Estimates for ideal, clean interfaces

Crystal  Method  Work per unit area to separate the interface into two free surfaces [J m-2]
film of ScCl3(0001) [R-3] on Bi2Se3(0001) [R-3m]  ML-predicted r2SCAN+rVV10  0.2